ML estimates for real and hypothetical materials.

We ran ML-r²SCAN+U on Zn2FeV3Se11 (space group P-1) and found that its ∂Eg/∂p is -31 meV/GPa.
When AsBaF5 (space group No. 2) is calculated with ML-r²SCAN shifted to the HSE06 gap, the E_onset (direct absorption, α = 10/μm) is 7.11 eV.
When CaNi2Rh (space group No. 166) is calculated with ML-r²SCAN, the spectral width of the indefinite-permittivity range is 0.000 eV.
When BCuS2 (space group No. 33) is calculated with ML-r²SCAN, the highest LO phonon frequency at Γ is 700 cm⁻¹.